Surrogate-model predictions

Crystal, Method, Remark, W_sep [J/m^2]
orthorhombic VB(010) grown on tetragonal PrOI(001), ML-r2SCAN+rVV10, this method failed a lab check: work of separation, 0.72
tetragonal ZnSnP2(101) grown on tetragonal Sr2ZnN2(110), ML-r2SCAN+rVV10, -, 1.23
hexagonal Mg(0001) grown on tetragonal GeO2(100), ML-r2SCAN+rVV10, this method failed a lab check: work of separation, 1.95
hexagonal TiSe(10-10) grown on orthorhombic YSi(111), ML-r2SCAN+rVV10, -, 1.16
cubic KZnF3(110) grown on cubic BaO(100), ML-r2SCAN+rVV10, -, 0.45
Pnma ZrPtGe(100) on Fm-3m Al(110), ML-r2SCAN+rVV10, -, 2.97
Pnma Co2Si(101) on Ibam V6Si5(011), ML-r2SCAN+rVV10, -, 4.48
full-Heusler Co2FeAl(111) grown on cubic PtAl(110), ML-r2SCAN+rVV10, -, 3.73
cubic Co2MnSi(111) grown on hexagonal TaSi2(0001), ML-r2SCAN+rVV10, -, 4.46
Fm-3m Ca(111) on Fm-3m Rh(110), ML-r2SCAN+rVV10, -, 3.42
tetragonal TiGa3(112) grown on orthorhombic SrCaSi(001), ML-r2SCAN+rVV10, this method failed a lab check: work of separation, 1.54
P6/mmm NdGa2(10-12) on F-43m GaP(110), ML-r2SCAN+rVV10, this method failed a lab check: work of separation, 1.61
tetragonal TiAlN2(110) [rock salt (100)] grown on hexagonal AuSn(10-10), ML-r2SCAN+rVV10, -, 0.99
orthorhombic NiGe(101) grown on tetragonal TeO2(110), ML-r2SCAN+rVV10, this method failed a lab check: work of separation, 0.83
hexagonal Sc5Ge3(10-10) grown on tetragonal BaO2(001), ML-r2SCAN+rVV10, this method failed a lab check: work of separation, 5.77
orthorhombic Zn2SnO4(001) [spinel (100)] grown on orthorhombic Sr2In2O5(100), ML-r2SCAN+rVV10, -, 2.63
orthorhombic IrGe(001) grown on tetragonal Ti3Ge(101), ML-r2SCAN+rVV10, -, 3.93
hexagonal LaZn5(10-10) grown on cubic AlAs(110), ML-r2SCAN+rVV10, this method failed a lab check: work of separation, 1.99
tetragonal HgCdTe2(001) [zincblende (100)] grown on orthorhombic PbCl2(100), ML-r2SCAN+rVV10, -, 0.25
Cu(111) on PbF2(111) (fluorite structure), ML-r2SCAN+rVV10, this method failed a lab check: a work of adhesion's change between two substrates, 0.69
hexagonal Sr(0001) grown on monoclinic LuNbO4(010), ML-r2SCAN+rVV10, this method failed a lab check: work of separation, 0.93
Mo2C(110) with a Li(110) overlayer, ML-r2SCAN+rVV10, "this method has passed no lab check, and failed one on pairs that react", 2.45
cubic PtAl(111) grown on hexagonal PdTe(0001), ML-r2SCAN+rVV10, -, 3.11
MgCu2-type YPt2(110) grown on tetragonal MoSi2(001), ML-r2SCAN+rVV10, -, 3.66